These calculated values have been blurred a little, so none is exact

{"compound": "MgO", "space_group": "Fm-3m", "system": "Al on Mg's site next to B on Mg's site", "method": "approximate HSE06", "remark": "Al_Mg–B_Mg can rearrange into a lower defect", "reaction energy gain for Al_Mg(+1) + B_Mg(+1) → Al_Mg–B_Mg(+2) [eV]": 0.09}
{"compound": "4H-SiC", "system": "interstitial H atom paired with one S atom in place of a host C atom at nearest-neighbour distance", "method": "approximate HSE06", "remark": "S_C–H_i(+3) is lower with its parts further apart", "binding energy (positive if they attract) (S_C(+2) + H_i(+1) → S_C–H_i(+3)) [eV]": -1.03}
{"compound": "Hf0.5Zr0.5O2 in hafnia's polar orthorhombic form, with Hf and Zr in alternate (001) planes", "system": "C on O's site next to Sr on Hf's site", "method": "approximate HSE06", "remark": "C_O–Sr_Hf(+4) may not be converged; the host may rearrange around C_O(+6); C_O(+6) may not be converged", "energy released by the reaction C_O(+6) + Sr_Hf(-2) → C_O–Sr_Hf(+4) [eV]": 2.29}
{"compound": "polar orthorhombic HfO2", "space_group": "Pca21", "system": "Ti on the Hf sublattice and Mg on the Hf sublattice on neighbouring sites", "method": "approximate HSE06", "remark": "the host may rearrange around Mg_Hf–Ti_Hf(0); the host may rearrange around Mg_Hf(0)", "binding energy of the neutral pair [eV]": 1.68}
{"compound": "diamond-cubic Ge", "space_group": "Fd-3m", "system": "O_i interstitial beside bismuth replacing a germanium atom", "method": "approximate HSE06", "binding energy with pair and constituents neutral [eV]": -0.37}
{"compound": "bulk 2H-MoS2", "system": "P occupying one S site adjacent to the Re-on-Mo substitution", "method": "approximate HSE06", "remark": "the donor level of Re_Mo is probably too deep", "reaction energy gain for P_S(-1) + Re_Mo(+1) → P_S–Re_Mo(0) [eV]": 0.7}
{"compound": "zinc-blende GaAs", "space_group": "F-43m", "system": "B-on-Ga substitution and one In atom in place of a host Ga atom side by side", "method": "approximate HSE06", "binding energy, neutral complex from neutral partners [eV]": -0.77}
{"compound": "C", "space_group": "Fd-3m", "system": "Na migration by the interstitial mechanism, diamond-cubic, charge +1", "method": "approximate r2SCAN", "migration barrier (in all three dimensions) [eV]": 2.25}
{"compound": "wurtzite GaN", "system": "Li replacing a Ga atom next to a Sc atom occupying a Ga site", "method": "approximate HSE06", "thermodynamic -1/-2 level above the valence band [eV]": 1.09}
{"compound": "m-ZrO2", "system": "N_O-Nb_Zr pair", "method": "approximate HSE06", "energy lowering upon pairing, N_O(-1) + Nb_Zr(0) → N_O–Nb_Zr(-1) [eV]": -0.11}
{"compound": "BN", "space_group": "F-43m", "system": "nearest-neighbour pair of a single C atom replacing N and the S-on-N substitution", "method": "approximate HSE06", "E_B (neutral) [eV]": 6}
{"compound": "beta-Ga2O3", "space_group": "C2/m", "system": "substitutional carbon on the oxygen sublattice paired with a Hf_Ga substitution", "method": "approximate HSE06", "remark": "C_O–Hf_Ga(+5) may not be converged; the host may rearrange around C_O–Hf_Ga(+3); the host may rearrange around C_O–Hf_Ga(+5)", "thermodynamic charge transition level (+5/+3) from the valence band [eV]": 2}
{"compound": "theta-Al2O3", "system": "Ga on Al's site next to Mg on Al's site", "method": "approximate HSE06", "equilibrium binding energy at the conduction band's bottom [eV]": -0.24}
{"compound": "wurtzite AlN", "space_group": "P63mc", "system": "O on the N sublattice directly beside a single N interstitial", "method": "approximate HSE06", "remark": "O_N–N_i(+3) is lower with its parts further apart; the host may rearrange around O_N–N_i(+3)", "reaction energy gain for O_N(+1) + N_i(+2) → O_N–N_i(+3) [eV]": -1.49}
{"compound": "zinc-blende GaP", "system": "Mg_Ga substitutional defect as a nearest neighbour of the Ga monovacancy", "method": "approximate HSE06", "remark": "Mg_Ga–v_Ga(0) can rearrange into a lower defect; Mg_Ga–v_Ga(-1) can rearrange into a lower defect; Mg_Ga–v_Ga can rearrange into a lower defect", "position of the 0/-1 level above the VBM [eV]": 0.35}
{"compound": "Ta", "system": "Zn on Ta moving with a neighbouring V_Ta, bcc", "method": "approximate r2SCAN", "diffusion barrier (in all three dimensions) [eV]": 0.46}